ML-r2SCAN gives Na₆O₅PCl (space group F-43m, No. 216) an electron DOS effective mass of 0.47 m_0.
ML-r2SCAN+U predicts that GaKSiO₄ (space group P6₃, No. 173) has an electron DOS effective mass of 0.47 m_0.
ML-r2SCAN gives BaRuTaO6 (space group P312) an electron DOS effective mass of 9.7 m_0.
ML-r2SCAN+U+rVV10 predicts that CoCaCl₄ (space group C222₁, No. 20) has an electron DOS effective mass of 18.0 m_0.
ML-r2SCAN+U gives CeCoNaF₆ (space group P-31c, No. 163) an electron DOS effective mass of 29 m_0.
ML-r2SCAN gives NbAg₃TeSe₃ (space group P1, No. 1) an electron DOS effective mass of 2.51 m_0.
ML-r2SCAN+rVV10 gives Nb2GeS10 (space group P21212) an electron DOS effective mass of 2.41 m_0.
ML-r2SCAN predicts that Bi₂O₆S (space group P2₁/c, No. 14) has an electron DOS effective mass of 1.62 m_0.
ML-r2SCAN+rVV10 gives Bi₂SrRaRbFr (space group Cc, No. 9) an electron DOS effective mass of 0.148 m_0.
ML-r2SCAN+rVV10 gives Tl2SnCl8 (space group C2/m) an electron DOS effective mass of 1.06 m_0.
ML-r2SCAN gives NaPuWO₈S (space group I-4, No. 82) an electron DOS effective mass of 4.8 m_0.
ML-r2SCAN gives K₄TiO₃N₂H₄ (space group P2₁/c, No. 14) an electron DOS effective mass of 0.83 m_0.
ML-r2SCAN+rVV10 gives Cs2KGdBr6 (space group Fm-3m) an electron DOS effective mass of 27 m_0.
ML-r2SCAN+U+rVV10 gives GeMn5O12 (space group C2/m) an electron DOS effective mass of 2.27 m_0.
ML-r2SCAN predicts that NaSmV4O12 (space group P21/c) has an electron DOS effective mass of 9.1 m_0.
ML-r2SCAN predicts that Tb₃Si₂O₆Cl₅ (space group C2/m, No. 12) has an electron DOS effective mass of 2.54 m_0.
ML-r2SCAN predicts that Al₂Au₂SeS₃ (space group C2, No. 5) has an electron DOS effective mass of 0.62 m_0.
ML-r2SCAN+U predicts that V₂Mn₃B₇ClO₁₆ (space group F-43c, No. 219) has an electron DOS effective mass of 6.8 m_0.
ML-r2SCAN+rVV10 predicts that Ni₃CrO₁₂Se₂ (space group P-1, No. 2) has an electron DOS effective mass of 9.9 m_0.
ML-r2SCAN+rVV10 predicts that S₄H₄CdF₂N₆ (space group C2/c, No. 15) has an electron DOS effective mass of 3.3 m_0.
ML-r2SCAN+U+rVV10 predicts that Bi₂TiO₇S (space group Pbcm, No. 57) has an electron DOS effective mass of 3.6 m_0.
ML-r2SCAN gives GaYF₆ (space group Fm-3m, No. 225) an electron DOS effective mass of 0.66 m_0.
ML-r2SCAN+rVV10 gives NaK2Cl5 (space group Cmcm) an electron DOS effective mass of 7.1 m_0.
ML-r2SCAN predicts that V₂Ca₃O₈ (space group C2/m, No. 12) has an electron DOS effective mass of 4.5 m_0.
ML-r2SCAN+rVV10 predicts that CaH₄P₂O₄ (space group P2₁/c, No. 14) has an electron DOS effective mass of 3.4 m_0.
ML-r2SCAN+rVV10 predicts that C₇H₉N₃Se (space group P2₁/c, No. 14) has an electron DOS effective mass of 5.8 m_0.
ML-r2SCAN gives K2Co2TiSe6 (space group C2/m) an electron DOS effective mass of 3.8 m_0.
ML-r2SCAN+U gives MnMg₃₀BaO₃₂ (space group P4/mmm, No. 123) an electron DOS effective mass of 0.34 m_0.
ML-r2SCAN+rVV10 gives MoTiS₄ (space group Cm, No. 8) an electron DOS effective mass of 3.1 m_0.
ML-r2SCAN gives ZrCl₄ (space group I4₁/amd, No. 141) an electron DOS effective mass of 7.6 m_0.
ML-r2SCAN+U predicts that PbFeV₅Rb₅CsO₁₇ (space group P-1, No. 2) has an electron DOS effective mass of 7.7 m_0.
ML-r2SCAN+rVV10 predicts that Si₅H₅CuN₆S (space group P2₁/c, No. 14) has an electron DOS effective mass of 0.86 m_0.